These calculated values have been blurred a little, so none is exact

At the approximate hybrid DFT (HSE06) level, the iron–indium complex (Fe$_\text{Ga}$–In$_\text{Ga}$) in GaN shows a binding energy (positive if they attract) (Fe_Ga(0) + In_Ga(0) + h⁺ → Fe_Ga–In_Ga(+1)) of -0.44 eV.

At the approximate hybrid DFT (HSE06) level, the titanium–fluorine complex (Ti$_\text{Zr}$–F$_\text{i}$) in m-ZrO$_2$ (remark: the host may rearrange around Ti_Zr–F_i(0); Ti_Zr–F_i can rearrange into a lower defect; the host may rearrange around F_i(0); F_i can rearrange into a lower defect) shows a binding energy (positive if they attract) (between neutral defects) of 0.26 eV.

According to approximate hybrid DFT (HSE06), Al on Si's site next to O on C's site in 3C-SiC in F-43m has a binding energy (positive if they attract) (Fermi level at the conduction band's bottom) of 1.42 eV.

According to approximate hybrid DFT (HSE06), the fluorine–hydrogen complex (F$_\text{O}$–H$_\text{i}$) in ZrHfO$_4$ in #7 (an ordered alloy) has a binding energy (positive if they attract) (F_O(+1) + H_i(+1) → F_O–H_i(+2)) of -0.22 eV.

According to approximate hybrid DFT (HSE06), O on S's site next to Ti on Mo's site in 2H-MoS2 in P63/mmc has a binding energy (positive if they attract) (O_S(0) + Ti_Mo(-2) → O_S–Ti_Mo(-2)) of -0.39 eV.

According to approximate hybrid DFT (HSE06), the calcium–hafnium complex (Ca$_\text{Al}$–Hf$_\text{Al}$) in alpha-Al$_2$O$_3$ has a binding energy (positive if they attract) (Ca_Al(-1) + Hf_Al(+1) → Ca_Al–Hf_Al(0)) of 0.76 eV.

According to approximate hybrid DFT (HSE06), Sr on Hf's site next to Y on Hf's site in HfO2 in Pca21 (remark: the host may rearrange around Sr_Hf–Y_Hf(+2); the host may rearrange around Sr_Hf(+2)) has a binding energy (positive if they attract) (Sr_Hf(+2) + Y_Hf(0) → Sr_Hf–Y_Hf(+2)) of 0.29 eV.

According to approximate hybrid DFT (HSE06), the aluminum–calcium complex (Al$_\text{Y}$–Ca$_\text{Y}$) in cubic Y$_2$O$_3$ has a binding energy (positive if they attract) (Fermi level at mid-gap) of 0.21 eV.